Surrogate-model predictions

estimated r2SCAN+rVV10 gives the δ-NbN(100)/Cu$_3$Au(111) interface a work of separation of 1.98 J/m².
estimated r2SCAN+rVV10 predicts that Im-3m V(110) on P4/mmm TiAlN2(001) [rock salt (100)] has a work of separation of 4.05 J/m².
estimated r2SCAN+rVV10 gives the CaMg$_2$N$_2$(0001)/hexagonal GaN(0001)B interface a work of separation of 2.49 J/m².
estimated r2SCAN+rVV10 predicts that the PtGe$_2$(101)/BaHCl(001) interface (remark: this method failed a lab check: work of separation) has a work of separation of 0.58 J/m².
estimated r2SCAN+rVV10 gives the Bi$_2$SiO$_5$(100)/KLaO$_2$(10-14) interface a work of separation of 1.22 J/m².
estimated r2SCAN+rVV10 predicts that the cubic Rb2Te (111)/cubic Rb2PtCl6 (111) interface has a work of separation of 0.25 J/m².
estimated r2SCAN+rVV10 gives Pm-3m VTc(110) on R-3m Bi4Te3(10-14) (remark: this method failed a lab check: work of separation) a work of separation of 2.6 J/m².
estimated r2SCAN+rVV10 gives the PdHg(101)/Mo$_3$Si(100) interface a work of separation of 2.84 J/m².
estimated r2SCAN+rVV10 predicts that Pm-3m TmIn3(111) on P-6m2 LiPd(0001) has a work of separation of 2.59 J/m².
estimated r2SCAN+rVV10 predicts that the V$_3$B$_4$(001)/BeO(10-10) interface (remark: this method failed a lab check: work of separation) has a work of separation of 1.52 J/m².
estimated r2SCAN+rVV10 predicts that the SrPd$_2$(111)/ScPO$_4$(110) interface (remark: this method failed a lab check: work of separation) has a work of separation of 1.2 J/m².
estimated r2SCAN+rVV10 predicts that Fm-3m Au(110) on P-3m1 TiSe2(0001) has a work of separation of 0.94 J/m².
estimated r2SCAN+rVV10 predicts that Ir(001) on LaOCl(001) (matlockite structure) (remark: this method failed a lab check: a work of adhesion's change between two substrates) has a work of separation of 0.81 J/m².
estimated r2SCAN+rVV10 predicts that the GaSb(110)/Sr$_3$BiN(110) interface has a work of separation of 0.68 J/m².
estimated r2SCAN+rVV10 predicts that the ThP(100)/Fe$_3$Si(100) interface has a work of separation of 3.34 J/m².
estimated r2SCAN+rVV10 predicts that the Ba$_2$NF(01-12)/ZnSe(111)A interface has a work of separation of 0.57 J/m².